Estimates, from a fitted model

Columns: ML-estimated band gap [eV]; ML-estimated heat of formation [eV/at.]; ML-estimated highest phonon frequency [wavenumbers]; ML-estimated point of fusion [kelvin]
Sr3Al0.8B1.2Sb4 | 0.94 -0.64 692 1268
H3 In1 | 3.85 0.33 2179 346
La1.97Eu0.03O2S | 4.49 -3.6 418 2283
TlCe0.7Bi0.3Se2 | 0.91 -1.2 178 1303
Cu2 Pb1 S4 Si1 | 2.09 -0.57 533 1124
Ge0.99Cu0.01S2 | 3.18 -0.43 440 1109
Cl6 Na1 Rb2 Yb1 (Fm-3m) | 3.88 -2.4 278 1023
Cs3Bi1.18Sb0.82Br9 | 2.40 -1.3 205 936
Li0.2Na0.8F | 11.06 -3.0 342 1143
Co1 Fe1 In1 Se4 | 0.67 -0.46 269 1123
Ba1 O14 Pr2 Te5 | 3.59 -2.0 760 1264
B2 Te3 | 1.58 0.06 807 883
In4SnSe7 | 1.76 -0.58 232 1062
ZrCuH2CN3 | 2.59 -0.48 3012 1066
Ni1 O6 Zn5 | 3.50 -1.7 587 1935
Ge0.27TePb0.73 | 0.35 -0.31 63.5 1005